Output of a DFT surrogate for materials that may not exist:

When Zr$_{6}$IrGe$_{2}$ (P-62m, No. 189) is calculated with ML-GGA-PBEsol, the shear modulus is 59 GPa. We ran ML-r²SCAN on Be$_{2}$Ga$_{2}$B$_{2}$Ir$_{5}$Pt$_{5}$Rh$_{4}$ (P-1, No. 2) and found that its plasma frequency is 3.4 eV. We ran ML-HSE on RbNaErAg$_{3}$Te$_{4}$ (C2/m, No. 12) (remark: 4f levels left out) and found that its estimated band gap is 1.6 eV. We ran ML-GGA-PBEsol on TaCo2Tl (P4/mmm) and found that its estimated band gap is 0.0 eV. We ran ML-HSE on nitrogen replacing oxygen (N$_{O}$) in Sr$_{2}$WO$_{4}$ (C2/c, No. 15) (remark: further charges may be stable) and found that its transition level above valence band (0/-1) is 0.5 eV. When Mg$_{4}$In$_{2}$N (I4$_{1}$/amd, No. 141) is calculated with ML-r²SCAN, the estimated band gap is 0.0 eV. We ran ML-HSE on bromine replacing selenium (Br$_{Se}$) in SrTeSe$_{2}$ (Pm, No. 6) (remark: further charges may be stable) and found that its transition level above valence band (+1/0) is 0.9 eV. When amorphous zinc oxynitride (N/(N+O) = 0.5) is calculated with ML-r2SCAN with HSE06's shift (remark: a learned potential made the glass; this method failed a lab check), the estimated Tauc gap is 1.8 eV. We ran ML-r²SCAN on the (0001) face of Ce$_{12}$Cu$_{3}$Sn$_{4}$N (P-3m1, No. 164) and found that its work function is 2.8 eV. When amorphous Zr55Hf19Ni16Y10 oxide is calculated with ML-r²SCAN (remark: a learned potential made the glass), the static dielectric constant is 22. We ran ML-r²SCAN on Hf$_{2}$Mg$_{2}$Zr$_{3}$GeO$_{14}$ (P-1, No. 2) and found that its bulk modulus is 179 GPa. We ran ML-r²SCAN on crystalline NbTiC$_{2}$ on ZrO$_{2}$ (remark: a learned potential made the glass; this method failed a lab check) and found that its effective work function is 4.1 eV. We ran ML-r2SCAN+rVV10 with HSE06 band edges on a Sr(111) coating on LaAlO$_{3}$(10−10) (rhombohedral perovskite type) and found that its electron barrier is 0.8 eV. When SmPt4Zn5 (P4/m) is calculated with ML-r²SCAN, the resistivity at 300 K is 18 μΩ cm. When Al$_{4}$SiO$_{8}$ (C2/m, No. 12) (at a temperature of 300 K) is calculated with ML-r²SCAN, the isotopically pure lattice thermal conductivity is 28 W/(m K). When Hf5C4In (F-43m) is calculated with ML-GGA-PBEsol, the bulk modulus is 185 GPa. When CaRuO$_{3}$ (Pnma, No. 62) is calculated with ML-r²SCAN, the mean linear thermal expansion at 300 K is 8 ppm/K. We ran ML-r²SCAN on UBiSe3 (Pnma) and found that its bulk modulus is 42 GPa. We ran ML-r2SCAN+rVV10 on a sillenite Bi$_{12}$GeO$_{20}$(100)/cubic SrTiO$_{3}$(110) junction (remark: this method failed a lab check) and found that its work of separation is 0.9 J/m². We ran ML-r²SCAN on the (001) face of CaCoSb (I-4c2, No. 120) and found that its surface energy is 0.6 J/m2. We ran ML-r²SCAN on Y$_{3}$Nb$_{3}$Sb$_{2}$C$_{2}$ (R-3, No. 148) and found that its shear modulus is 65 GPa. When CaHf$_{4}$WN$_{3}$ (Pmma, No. 51) is calculated with ML-r²SCAN, the bulk modulus is 170 GPa. When amorphous Hf83Mg17 oxide is calculated with ML-r2SCAN+rVV10 (remark: a learned potential made the glass), the Young's modulus is 149 GPa. We ran ML-r²SCAN on Na₂Cr₂USe₆ (C2/m) and found that its mean lattice thermal conductivity with one isotope of each element at 300 K by the Boltzmann equation in r2SCAN is 2.3 W/(m K). We ran ML-r2SCAN+D3 on amorphous Te$_{0.59}$As$_{0.37}$S$_{0.04}$ (remark: a learned potential made the glass) and found that its estimated gap without tail states is 1.0 eV. We ran ML-r²SCAN on Na$_{2}$Ga$_{2}$SeS$_{3}$ (C2, No. 5) (remark: without LO-TO splitting) and found that its highest zone-center phonon is 358 cm-1. When TiSe on GaAs(110) is calculated with ML-r2SCAN with HSE06 band edges (remark: this method failed a lab check), the electron barrier is 0.7 eV. When ZnIn$_{3}$As$_{3}$Te (Cm, No. 8) is calculated with ML-HSE, the estimated band gap is 0.8 eV. When In0.3125Ga0.6875Sb/AlAs0.25Sb0.75 on AlSb(001) is calculated with ML-HSE06+SOC (remark: this method failed a lab check), the electron barrier from the first layer into the second is 0.4 eV. We ran ML-GGA-PBEsol on AcCuGa$_{6}$ (P4/mmm, No. 123) and found that its formation energy is -0.4 eV/atom. We ran ML-r2SCAN+rVV10 with HSE06 band edges on Pbca ZnAs(001) on Fm-3m KBr(100) and found that its valence offset (film less substrate) is 2.8 eV. When a cubic CuI(110)/trigonal CaMg$_{2}$Bi$_{2}$(0001) junction is calculated with ML-r2SCAN+rVV10 (remark: this method failed a lab check), the work of separation is 0.5 J/m².